Machine-learning estimates.

According to ML-r²SCAN, B in Mo at 450 K has a free energy change per solute atom on segregation from the bulk to grain boundaries of -3.0 eV.

At the ML-r²SCAN level, Te in Mo at 800 K shows a free energy change per solute atom on segregation from the bulk to grain boundaries of -1.3 eV.

According to ML-r²SCAN, Zr dissolved in Mo at 400 K has a free energy change per solute atom on segregation from the bulk to grain boundaries of -0.7 eV.

According to ML-r²SCAN, As dissolved in Cu at 650 K has a free energy change per solute atom on segregation from the bulk to grain boundaries of -0.6 eV.

At the ML-r²SCAN level, Bi dissolved in Cu at 500 K shows a free energy change per solute atom on segregation from the bulk to grain boundaries of -1.0 eV.

At the ML-r²SCAN level, Au dissolved in Al at 850 K shows a free energy change per solute atom on segregation from the bulk to grain boundaries of -0.4 eV.

At the ML-r²SCAN level, Ru dissolved in Co at 400 K shows a free energy change per solute atom on segregation from the bulk to grain boundaries of -0.2 eV.

According to ML-r²SCAN, B dissolved in Ni at 600 K has a free energy change per solute atom on segregation from the bulk to grain boundaries of -1.6 eV.

At the ML-r²SCAN level, Br dissolved in Al at 650 K shows a free energy change per solute atom on segregation from the bulk to grain boundaries of -1.6 eV.

According to ML-r²SCAN, Hg dissolved in Pt at 450 K has a free energy change per solute atom on segregation from the bulk to grain boundaries of -0.4 eV.

According to ML-r²SCAN, Sr dissolved in Ni at 750 K has a free energy change per solute atom on segregation from the bulk to grain boundaries of -2.2 eV.

According to ML-r²SCAN, O dissolved in Al at 500 K has a free energy change per solute atom on segregation from the bulk to grain boundaries of -0.3 eV.

According to ML-r²SCAN, Li dissolved in Ag at 600 K has a free energy change per solute atom on segregation from the bulk to grain boundaries of -0.1 eV.

According to ML-r²SCAN, Bi dissolved in Ta at 600 K has a free energy change per solute atom on segregation from the bulk to grain boundaries of -0.7 eV.

At the ML-r²SCAN level, Mo in Al at 450 K shows a free energy change per solute atom on segregation from the bulk to grain boundaries of -0.4 eV.

At the ML-r²SCAN level, Te dissolved in Ti at 450 K shows a free energy change per solute atom on segregation from the bulk to grain boundaries of -0.5 eV.

At the ML-r²SCAN level, Li dissolved in Al at 850 K shows a free energy change per solute atom on segregation from the bulk to grain boundaries of -0.2 eV.

According to ML-r²SCAN, Mg dissolved in Ag at 600 K has a free energy change per solute atom on segregation from the bulk to grain boundaries of -0.1 eV.

At the ML-r²SCAN level, Pb dissolved in Ir at 800 K shows a free energy change per solute atom on segregation from the bulk to grain boundaries of -1.3 eV.

At the ML-r²SCAN level, Cd dissolved in Ti at 700 K shows a free energy change per solute atom on segregation from the bulk to grain boundaries of -0.3 eV.

According to ML-r²SCAN, Zr dissolved in Ti at 600 K has a free energy change per solute atom on segregation from the bulk to grain boundaries of -0.2 eV.

At the ML-r²SCAN level, Hg dissolved in Al at 850 K shows a free energy change per solute atom on segregation from the bulk to grain boundaries of -0.4 eV.

According to ML-r²SCAN, Ta dissolved in Al at 500 K has a free energy change per solute atom on segregation from the bulk to grain boundaries of -0.3 eV.

At the ML-r²SCAN level, Sb dissolved in Co at 700 K shows a free energy change per solute atom on segregation from the bulk to grain boundaries of -0.7 eV.